amorphous aluminum silicon titanium oxide (Al0.46Si0.42Ti0.12O1.77) was studied in an ML model of a learned potential, where its mass density (ρ) equals 2.6 g cm⁻³.

Within an ML model of a learned potential, amorphous Ge74Y26 oxynitride with 16% N is found to have a mass density (ρ) of 4.2 g cm⁻³.

a-S-As (24 at.% As, balance S) was studied in an ML model of a learned potential, where its mass density (ρ) equals 2.6 g cm⁻³.

Within an ML model of a learned potential, amorphous yttrium silicon titanium oxide (Y0.58Si0.36Ti0.06O1.71) is found to have a mass density (ρ) of 4.2 g cm⁻³.

amorphous Si49Y25Mg16La10 oxide was studied in an ML model of a learned potential, where its mass density (ρ) equals 3.7 g cm⁻³.

a-Te-As-Ga (33 at.% As and 11 at.% Ga, balance Te) was studied in an ML model of a learned potential, where its mass density (ρ) equals 5.3 g cm⁻³.

a-Si28.4Al10.5O38.5N22.6 was studied in an ML model of a learned potential, where its mass density (ρ) equals 2.7 g cm⁻³.

Within an ML model of a learned potential, amorphous Si62Ta23Al15 oxynitride with 40% N is found to have a mass density (ρ) of 4.1 g cm⁻³.

a-Si-Ca-O (cation ratio Si:Ca = 89:11) was studied in an ML model of a learned potential, where its mass density (ρ) equals 2.3 g cm⁻³.

Within an ML model of a learned potential, amorphous Si57Sr43 oxynitride with 34% N is found to have a mass density (ρ) of 3.6 g cm⁻³.

Within an ML model of a learned potential, amorphous Ta43Sr43Si14 oxide is found to have a mass density (ρ) of 5.6 g cm⁻³.

amorphous Si6Ga13Sb5Se76 was studied in an ML model of a learned potential, where its mass density (ρ) equals 4.3 g cm⁻³.

amorphous Al38Mg35Si27 oxide was studied in an ML model of a learned potential, where its mass density (ρ) equals 2.7 g cm⁻³.

amorphous Ti78Si22 oxynitride with 36% N was studied in an ML model of a learned potential, where its mass density (ρ) equals 4.1 g cm⁻³.

amorphous titanium germanium magnesium oxide (Ti0.51Ge0.31Mg0.18O1.82) was studied in an ML model of a learned potential, where its mass density (ρ) equals 4.0 g cm⁻³.

Within an ML model of a learned potential, amorphous Mg55Si37Ti8 oxynitride with 19% N is found to have a mass density (ρ) of 2.9 g cm⁻³.

Within an ML model of a learned potential, a-S-Ge-Zn (18 at.% Ge and 11 at.% Zn, balance S) is found to have a mass density (ρ) of 2.5 g cm⁻³.

a-Si-Te-As-Sb (32 at.% Te, 20 at.% As and 13 at.% Sb, balance Si) was studied in an ML model of a learned potential, where its mass density (ρ) equals 4.6 g cm⁻³.

a-Si-S-Te (36 at.% S and 10 at.% Te, balance Si) was studied in an ML model of a learned potential, where its mass density (ρ) equals 2.6 g cm⁻³.

Within an ML model of a learned potential, a-Si-Mg-O (cation ratio Si:Mg = 88:12) is found to have a mass density (ρ) of 2.2 g cm⁻³.

amorphous As66Si4Se15S15 was studied in an ML model of a learned potential, where its mass density (ρ) equals 4.0 g cm⁻³.

a-Si31.9Ti2.8O57.5N7.8 was studied in an ML model of a learned potential, where its mass density (ρ) equals 2.4 g cm⁻³.

Within an ML model of a learned potential, a-Si-Ta-Ti-O (cation ratio Si:Ta:Ti = 78:13:9) is found to have a mass density (ρ) of 2.9 g cm⁻³.

Within an ML model of a learned potential, a-Al23.1Si15La2.4O41.6N17.8 is found to have a mass density (ρ) of 3.2 g cm⁻³.

amorphous aluminum lanthanum silicon oxide (Al0.69La0.24Si0.07O1.535) was studied in an ML model of a learned potential, where its mass density (ρ) equals 3.9 g cm⁻³.

amorphous Sb55Al38Sr7 oxide was studied in an ML model of a learned potential, where its mass density (ρ) equals 4.1 g cm⁻³.

Within an ML model of a learned potential, amorphous La39Sb32Ta29 oxynitride with 23% N is found to have a mass density (ρ) of 6.1 g cm⁻³.

Within an ML model of a learned potential, a-Te-Se-Sb (33 at.% Se and 29 at.% Sb, balance Te) is found to have a mass density (ρ) of 5.6 g cm⁻³.

amorphous As80Ti12Al8 oxynitride with 18% N was studied in an ML model of a learned potential, where its mass density (ρ) equals 3.9 g cm⁻³.

amorphous strontium silicon aluminum yttrium oxide (Sr0.44Si0.32Al0.14Y0.1O1.44) was studied in an ML model of a learned potential, where its mass density (ρ) equals 3.8 g cm⁻³.

Within an ML model of a learned potential, amorphous Si89Ta11 oxynitride with 29% N is found to have a mass density (ρ) of 3.2 g cm⁻³.

Within an ML model of a learned potential, amorphous S86Sc11Ti3 oxide is found to have a mass density (ρ) of 2.9 g cm⁻³.